Surrogate-model predictions

baddeleyite-type HfO2, defect pair of Al at the Hf position and As at the Hf position
functional: surrogate HSE
E_bind for (Al(Hf)–As(Hf))²⁺ formed from Al(Hf)⁺ + As(Hf)⁺ (isolated defects minus complex): 0.39 eV

CaF2 in Fm-3m, interstitial C next to interstitial O
functional: estimated HSE
E_bind for (C(i)–O(i))³⁻ formed from C(i)⁻ + O(i)²⁻ (isolated defects minus complex): -0.61 eV

ZnGaInO4 in P2/m, No. 10, defect pair of As at the In position and H in an interstitial position, ordered alloy
functional: ML-predicted HSE
E_bind for neutral defects (isolated defects minus complex): 0.72 eV

4H-SiC in P6_3mc, No. 186, defect pair of As at the C position and F in an interstitial position
functional: ML-estimated HSE
remark: shallow levels aren't counted
transition level ε(2+/0) measured down from the CBM: 2.7 eV

m-ZrO2, defect pair of Ta at the Zr position and W at the Zr position
functional: ML-HSE
E_bind for (Ta(Zr)–W(Zr))⁺ formed from Ta(Zr)⁺ + W(Zr)⁰ (isolated defects minus complex): 0.08 eV

wurtzite GaN in P6_3mc, No. 186, defect pair of Mo at the Ga position and Re at the Ga position
functional: estimated HSE
remark: shallow levels aren't counted
transition level ε(5+/4+) measured from the VBM: 0.17 eV

alpha-quartz SiO2, defect pair of Se at the O position and F in an interstitial position
functional: estimated HSE
E_bind for neutral defects (isolated defects minus complex): 1.9 eV

ordered Hf0.5Zr0.5O2 in Pc, No. 7, defect pair of Sc at the Hf position and W at the Hf position, ordered alloy
functional: surrogate HSE
remark: shallow levels aren't counted
transition level ε(+/0) measured from the VBM: 3.25 eV

C in Fd-3m, S on C's site next to interstitial F
functional: ML-HSE
E_bind for neutral defects (isolated defects minus complex): 5.6 eV

diamond-cubic Ge in Fd-3m, No. 227, defect pair of a substitutional Au atom and a substitutional Mg atom
functional: ML-HSE
E_bind for (Au(Ge)–Mg(Ge))⁻ formed from Au(Ge)⁰ + Mg(Ge)²⁻ + h⁺ (isolated defects minus complex): 1.1 eV

β-Ga2O3 in C2/m, Ge on Ga's site next to interstitial Fe
functional: ML-HSE
E_bind for Fermi level at the host's own trapped hole's level (isolated defects minus complex): -0.81 eV

h-BN in P63/mmc, Y on B's site next to a vacancy of B
functional: surrogate HSE
E_bind for (Y(B)–Vac(B))²⁻ formed from Y(B)⁰ + Vac(B)²⁻ (isolated defects minus complex): 2.89 eV